Learned estimates of DFT results for possibly hypothetical materials:

We ran ML-r2SCAN+rVV10 on KMg4Sb2As [Pm, no. 6] and found that its predicted Eg is 1.19 eV.